Estimates, from a fitted model

Columns: ML-estimated atomic volume Ω [Å³]; ML-estimated thermal conductivity [W/(m K)]; ML-estimated melting point [kelvins]; ML-estimated bulk modulus K [GPa]
PbSmCu4RuO6 (#26), 13.5 1.15 1323 93
Co6Ga3NdLa2O18, 10.3 3.66 1746 181
TlSeO2F, 17.9 0.76 611 24.0
Cu2LiO5, 10.4 5.6 866 56
PdBa3, 47 1.08 856 14.0
SnRb2F6, 16.9 2.34 981 23.5
Ce4CrGa12, 19.9 6.7 1363 85
Cs3Nb9(WO8)4, 14.1 2.20 1740 138
MgLi6C6N6O7, 11.0 2.89 804 35.5
Ir4Cu3SrO12, 10.6 4.45 1514 229
Ti2SeN2, 13.0 6.5 2056 165
LaK2P2O7, 15.1 1.85 1421 54
YLiGe2O6 (#15), 12.4 4.06 1630 100
BaH2CIO, 19.5 1.16 788 19.1
HoSeO4Br, 17.6 2.15 1131 51
AuCu3S3Cl, 18.5 0.83 910 62